| formula | space group | functional | electron effective mass m_n* (density of states) [m₀] |
|---|---|---|---|
| Cd5Al2S8 | #119 | ML-DFT-r2SCAN | 0.23 |